Machine-learning estimates, not calculations

{"compound": "4H-SiC", "system": "nearest-neighbour configuration of O occupying one C site and Zn on the Si sublattice", "method": "estimated HSE06", "binding energy (positive if they attract) (O_C(+2) + Zn_Si(-2) → O_C–Zn_Si(0)) [eV]": 3.33}
{"compound": "wurtzite GaN", "space_group": "P63mc", "system": "nearest-neighbour pair of the Cu_i defect and the Be_i defect", "method": "surrogate HSE06", "binding energy (positive if they attract) (Be_i(+2) + Cu_i(+1) → Be_i–Cu_i(+3)) [eV]": -0.58}
{"compound": "monoclinic HfO2", "system": "Ti_Hf-K_i complex", "method": "ML-predicted HSE06", "reaction energy gain for Ti_Hf(-1) + K_i(+1) → Ti_Hf–K_i(0) [eV]": 0.77}
{"compound": "Hf0.5Zr0.5O2 in hafnia's polar orthorhombic form, with Hf and Zr in alternate (001) planes", "system": "Cd replacing a Zr atom paired with F replacing an O atom", "method": "surrogate HSE06", "binding energy of the complex formed via Cd_Zr(0) + F_O(+1) → Cd_Zr–F_O(+1) [eV]": 0.47}
{"compound": "α-Al2O3", "system": "complex of an extra, interstitial Co atom and an extra, interstitial H atom", "method": "ML-predicted HSE06", "fixed-charge binding energy for Co_i(+1) + H_i(+1) → Co_i–H_i(+2) [eV]": 0.07}